Estimated by a model fitted to DFT

- F-43m AlAs (110) covered by Pm-3m SrTiO3 (100): estimated r2SCAN+rVV10 work of separation 1.03 J/m²
- Fm-3m LaMg3 (110) covered by P6/mmm TaB2 (10-11): estimated r2SCAN+rVV10 work of separation 2.57 J/m²
- R-3m Ca2PI (10-14) covered by Fm-3m YSe (100): estimated r2SCAN+rVV10 (remark: this method failed a lab check: work of separation) work of separation 0.44 J/m²
- Pm-3m Ti3AlN (100) covered by P42/mnm IrO2 (110): estimated r2SCAN+rVV10 work of separation 4.68 J/m²
- Pnma HfSi(110) on P21/m PbTi3O7(100): estimated r2SCAN+rVV10 (remark: this method failed a lab check: work of separation) work of separation 1.19 J/m²
- Sc (0001)/Si2N2O (010) interface: estimated r2SCAN+rVV10 (remark: this method failed its lab check) work of separation 3.27 J/m²
- Pm-3m CsAu(110) on Fd-3m Ca2Nb2O7(110): estimated r2SCAN+rVV10 work of separation 0.57 J/m²
- P41212 TeO2 (101) covered by F-43m ThNiSn (100): estimated r2SCAN+rVV10 work of separation 2.47 J/m²
- P63/mmc ScAl3C3 (0001) covered by P42/mnm TiO2 (110): estimated r2SCAN+rVV10 work of separation 2.11 J/m²
- P63/mmc Er (0001) covered by Cmcm Fe3Al2Si4 (001): estimated r2SCAN+rVV10 work of separation 3.82 J/m²
- P-6m2 MoP(0001) on P63/mmc Ru(0001): estimated r2SCAN+rVV10 work of separation 5.63 J/m²
- Pnma Pt2Ge3 (100) covered by P4/mbm Ta3B2 (100): estimated r2SCAN+rVV10 work of separation 5.74 J/m²